Crystal & Symmetry & Functional & Average electron effective mass [m₀] \\
\hline
Ca2SBr2 & R-3m & ML-r2SCAN+rVV10 & 0.81 \\
Li6O4 & P21/c & ML-r2SCAN meta-GGA & 1.93 \\
NaLuSe2 & R-3m & ML-r2SCAN+rVV10 & 0.47 \\
AgMgP & F-43m & ML-r2SCAN meta-GGA & 0.118 \\
NiTi2O10P2 & P21/c & ML-r2SCAN+U & 11.0 \\
Ag4Nd3AcTe8 & P2 & ML-r2SCAN meta-GGA & 0.55 \\
BiScLi3SbO6 & P-1 & ML-r2SCAN meta-GGA & 0.62 \\
Ag3MnSc3S8 & R-3m & ML-r2SCAN meta-GGA & 1.05 \\
C4H5NO2Se2 & P212121 & ML-r2SCAN+rVV10 & 4.2 \\
KH3F4 & R-3c & ML-r2SCAN meta-GGA & 0.59 \\
C14H10I4Fe2N8 & P-1 & ML-r2SCAN+rVV10 & 14.0 \\
IrCsO4 & I41/a & ML-r2SCAN meta-GGA & 9.6 \\
Ca4LuGaFeCoO10 & Pnma & ML-r2SCAN meta-GGA & 6.6 \\
CoCuBi4H16 & P2/c & ML-r2SCAN+U+rVV10 & 0.51 \\
Sn3HgCs2S8 & P212121 & ML-r2SCAN+rVV10 & 0.38 \\
TiIn2CaO6 & Pc & ML-r2SCAN meta-GGA & 0.55 \\
Sr3CdCoO6 & P-31m & ML-HSE06 hybrid DFT & 6.5 \\
PtMnCuO4 & Imma & ML-r2SCAN+U & 0.87 \\
NiH12C14S4N3 & P-4 & ML-r2SCAN+rVV10 & 16.8 \\
Pb18H17N3Al2 & P21 & ML-r2SCAN+rVV10 & 0.39 \\
Li6BeI8 & R3m & ML-r2SCAN+rVV10 & 0.71 \\
Ca6H16N6O6 & P21/c & ML-r2SCAN+rVV10 & 0.58 \\
H5Au2C7O4F7 & P4 & ML-r2SCAN+rVV10 & 3.6 \\
C18H18O2S2 & P21/c & ML-r2SCAN+rVV10 & 4.4 \\